Machine-learning estimates, not calculations

Calculations on the nearest-neighbour pair of the C_i defect and substitutional Sc on the Cu site in Cu2O (Pn-3m) with ML-HSE06 yield an energy lowering upon pairing, Sc_Cu(+1) + C_i(-1) → Sc_Cu–C_i(0) of 2.28 eV. Calculations on one Cu atom in an interstitial position next to substitutional Be on the Si site in 4H-SiC with ML-predicted HSE06 (remark: shallow levels aren't counted) yield a ε(0/-1) referenced to the valence band edge of 0.54 eV. With ML-estimated HSE06, we obtain for the nearest-neighbour configuration of the Ga_Al substitutional defect and substitutional Sn on the Al site in alpha-Al2O3 a binding energy (positive if they attract) (Ga_Al(0) + Sn_Al(+1) → Ga_Al–Sn_Al(+1)) of 0.03 eV. Calculations on H migration by the vacancy mechanism in TiC (Fm-3m) (rock-salt, on C's site, paired with a vacancy of C) with estimated r2SCAN yield an energy barrier for diffusion (excluding formation) of 2.78 eV. With ML-HSE06, we obtain for P_int carrying total charge -1 in tetragonal SrTiO3 a hopping barrier for long-range diffusion of 1.26 eV. With estimated HSE06, we obtain for Mo on In's site next to Se on P's site in zinc-blende InP (F-43m) (remark: shallow levels aren't counted) a +1/0 ionization level above the VBM of 0.95 eV. Calculations on the Pd_Ge substitutional defect next to N on the Ge sublattice in germanium with ML-predicted HSE06 yield a binding energy (positive if they attract) (N_Ge(0) + Pd_Ge(0) → N_Ge–Pd_Ge(0)) of 1.32 eV. Calculations on Zn on Si's site next to interstitial vanadium (V, which isn't a vacancy) in diamond cubic Si (Fd-3m) with ML-estimated DFT-HSE06 yield a binding energy (positive if they attract) (Zn_Si(-1) + vanadium_i(+2) → Zn_Si–vanadium_i(+1)) of 1.96 eV.